Machine-learning estimates, not calculations

## monoclinic HfO2 in P21/c, complex of Nb substituting for Hf and a Li_i interstitial
ML-predicted HSE06 results
remark: shallow levels aren't counted
ε(+2/+1) − E_V: 3.48 eV

## wurtzite ZnO, O_Zn-Cr_i pair
ML-estimated HSE06 results
pair binding energy at total charge +1: 3.32 eV

## monoclinic ZrO2, B_Zr-Cl_O complex
ML-estimated HSE06 results
binding energy (positive if they attract) (Fermi level at the host's own trapped hole's level): 2.29 eV

## α-quartz SiO2, nearest-neighbour pair of Al at a site normally held by Si and the O_i defect
ML-predicted HSE06 results
binding energy of the pair in charge state -1: 0.21 eV

## 4H-SiC, Sb_C-Fe_i complex
ML-predicted HSE06 results
binding energy for Sb_C(+1) + Fe_i(+1) → Sb_C–Fe_i(+2): -0.34 eV

## monoclinic Ga2O3, S on O's site next to Sr on Ga's site
ML-estimated HSE06 results
remark: shallow levels aren't counted
energy of the +1/-1 transition above the valence band top: 2.16 eV